Estimates for ideal, clean interfaces

formula; functional; remark; result
I4/mcm Co2B(101) on Fd-3m LaPt2(100); ML-predicted r2SCAN+rVV10; -; work of separation (WoS) 3.18 J/m2
NiAl(110)/ZrSiO4(101) (zircon type); ML-predicted r2SCAN+rVV10; this method failed a lab check: a work of adhesion's change between two substrates; interfacial cleavage energy 1.14 J/m2
C2/m NbTe2(20-1) on R-3m Sr3P2O8(0001); ML-predicted r2SCAN+rVV10; this method failed a lab check: work of separation; work of separation (WoS) 0.34 J/m2
Ta2B(101)/PdGe(011); ML-predicted r2SCAN+rVV10; -; work of separation (WoS) 3.66 J/m2
NiS(11-20)/Cr3C2(101); ML-predicted r2SCAN+rVV10; -; work of separation (WoS) 2.64 J/m2
NdPt2(110)/Ta2C(0001); ML-predicted r2SCAN+rVV10; -; work of separation (WoS) 4.34 J/m2
TbTe(100)/Ca2AsI(10-14); ML-predicted r2SCAN+rVV10; this method failed a lab check: work of separation; work of separation (WoS) 0.84 J/m2
Fd-3m LaRu2(111) on Fm-3m Al(100); ML-predicted r2SCAN+rVV10; -; work of separation (WoS) 2.8 J/m2